Surrogate-model predictions (not calculations).

When Ra2SbCl (space group R-3m) is calculated with ML-r2SCAN+rVV10, the mean electron mass is 0.4 electron masses.

We ran ML-DFT (r2SCAN) on LaNiRhGe$_2$ (space group P4/nmm, No. 129) and found that its bulk modulus is 130 GPa.

We ran ML-r2SCAN with HSE06 band edges on Na on Sr's site in SrMg3Te4 (space group P3m1) (remark: further charges may be stable) and found that its transition level above valence band (0/-1) is 0.5 eV.

We ran ML-HSE06+SOC on the junction between InAs and GaAsSb (Sb fraction 0.8125), strained to GaAs (001) (remark: this method failed a lab check) and found that its hole barrier from the first layer into the second is -0.6 eV.

We ran ML-DFT (r2SCAN) on Si and Sn on each other's sites in Ca2SnSiP4 (space group I-4) (charge: 0) and found that its energy to exchange two nearby atoms is 0.4 eV.

We ran ML-HSE06, on the structure from r2SCAN on GdMnFeO$_5$ (space group Pbam, No. 55) and found that its electronic permittivity in HSE06 is 5.5.

We ran ML-r2SCAN+rVV10 on cubic ZrMo$_2$(110) on a rhombohedral Sb$_2$Te$_2$Se(0001) substrate (remark: this method failed a lab check) and found that its work of separation is 2.5 J/m².

We ran ML-HSE06+SOC on the junction between ZnO and Mg$_{0.3125}$Cd$_{0.0625}$Zn$_{0.625}$O, strained to Cd$_{0.0625}$Zn$_{0.9375}$O (10$\bar{1}$0) (remark: this method failed a lab check) and found that its electron barrier from the first layer into the second is 0.2 eV.

We ran ML-DFT (r2SCAN) on Be$_4$NiS$_5$ (space group P6$_3$mc, No. 186) and found that its electronic permittivity by r2SCAN is 6.3.

We ran ML-hybrid DFT (HSE06) on Rb$_2$Y$_2$CeO$_6$ (space group C2/m, No. 12) and found that its estimated band gap is 4.4 eV.

We ran ML-r2SCAN+rVV10 on I41/amd BaCu2O2(100) on Pn-3m Al2O(111) (remark: this method failed a lab check) and found that its work of separation is 1.5 J/m².

We ran ML-r2SCAN+rVV10 on the (111) surface of C9H8N2S5 (space group P-1) and found that its ionization potential is 5.0 eV.